Estimated by a model fitted to DFT

compound; symmetry; system; theory; remark; result
CaF2; Fm-3m; Y on Ca's site next to interstitial K; surrogate HSE06; -; binding energy (positive if they attract) (between neutral defects) 1.53 eV
monoclinic HfO2; P21/c; nearest-neighbour configuration of a single Si atom replacing Hf and the Hf_i defect; ML-HSE06; -; E_B (neutral) 2.98 eV
MgO; Fm-3m; first-neighbour pair formed by a single Cu atom replacing Mg and Ti on the Mg sublattice; ML-estimated HSE06; -; binding energy with the Fermi level at the conduction band's bottom 0.22 eV
α-quartz SiO2; P3221; interstitial Cu next to interstitial vanadium (V, which isn't a vacancy); estimated HSE06 hybrid DFT; -; pairing energy (EF at the VBM, > 0 is attractive) -2.08 eV
wurtzite AlN; -; B substituting for Al paired with Sr replacing an Al atom; ML-HSE06; -; binding energy of the 0 complex 1.07 eV
cuprite Cu2O; -; N_O-S_O pair; ML-estimated HSE06; -; binding energy for N_O(+1) + S_O(+1) → N_O–S_O(+2) 0.69 eV
bixbyite In2O3; Ia-3; Ge substituting for In paired with the Si-on-O substitution at nearest-neighbour distance; ML-HSE06; -; binding energy (positive if they attract) (Ge_In(+1) + Si_O(+4) → Ge_In–Si_O(+5)) -0.17 eV
SiGe, ordered as zinc blende (the real alloy is random); -; F_i interstitial beside platinum substituting for silicon; surrogate HSE06; shallow levels aren't counted; distance of the +1/0 level below the conduction band 0.78 eV
zinc-blende BAs; -; Pd_i carrying total charge +2; surrogate HSE06; -; migration barrier 1.84 eV
monoclinic Ga2O3; -; Si replacing a Ga atom paired with interstitial Mn; surrogate HSE06; -; energy released by the reaction Si_Ga(+1) + Mn_i(+1) → Si_Ga–Mn_i(+2) -0.38 eV
hexagonal BN; -; molybdenum substituting for boron next to substitutional silicon on the boron sublattice; ML-estimated HSE06; shallow levels aren't counted; transition level above valence band (-1/-2) 5.34 eV
wurtzite GaN; P63mc; As_N-Y_Ga complex; ML-estimated HSE06; shallow levels aren't counted; ε(+2/+1) − E_V 0.12 eV
β-silicon nitride; P6_3/m; complex of aluminum on the silicon site and a vanadium interstitial; estimated HSE; -; pair binding energy (positive = bound) for Al_Si× + vanadium_i•• → (Al_Si–vanadium_i)•• 0.97 eV
4H-SiC; -; -2 state of the S_C–V_C complex; ML-r2SCAN; -; rate-limiting migration barrier 4 eV
Hf0.5Zr0.5O2 in hafnia's polar orthorhombic form, with Hf and Zr in alternate (001) planes; -; substitutional Zn on the Hf site adjacent to Si substituting for Zr; estimated HSE06; shallow levels aren't counted; ε(-1/-2) referenced to the valence band edge 1.38 eV
AlAs; F-43m; Sr migration by the interstitial mechanism, zinc-blende, charge +2; surrogate HSE06; -; migration barrier 1.6 eV
monoclinic ZrO2; P21/c; extra Mn atom between lattice sites in the first coordination shell of a single C interstitial; ML-predicted HSE06; shallow levels aren't counted; transition level above valence band (+2/+1) 2.5 eV
wurtzite BeO; -; Ti in interstitial configuration, q = +1; ML-estimated r2SCAN; -; activation energy for migration 1.5 eV
Si; -; complex of an interstitial Ni atom and an interstitial vanadium atom; surrogate DFT-HSE06; shallow levels aren't counted; (2+/1+) CTL above the VBM 0.29 eV
HfSiO4; I41/amd; Sr-on-Si substitution and a single Ti atom replacing Si on neighbouring sites; estimated HSE06; shallow levels aren't counted; thermodynamic charge transition level (0/-1) from the valence band 2.09 eV
2H-MoS2; P63/mmc; Zr-on-Mo substitution directly beside an extra Mn atom between lattice sites; surrogate HSE06; -; binding energy when E_F lies at mid-gap 1.81 eV
C-type Y2O3; -; Hf_Y substitutional defect directly beside Be at a site normally held by Y; ML-estimated HSE06; -; binding energy (positive if they attract) (Be_Y(-1) + Hf_Y(+1) → Be_Y–Hf_Y(0)) 0.5 eV
InGaZnO4; P2/m; Be-on-In substitution and the Ta_Zn substitutional defect on neighbouring sites, an ordered alloy; ML-predicted HSE06; -; energy released by the reaction Be_In(-1) + Ta_Zn(+3) → Be_In–Ta_Zn(+2) 1.2 eV
zinc-blende GaAs; F-43m; Mo_Ga-Si_Ga pair; ML-estimated HSE06; -; binding energy (positive if they attract) (Mo_Ga(+1) + Si_Ga(+1) → Mo_Ga–Si_Ga(+2)) -0.22 eV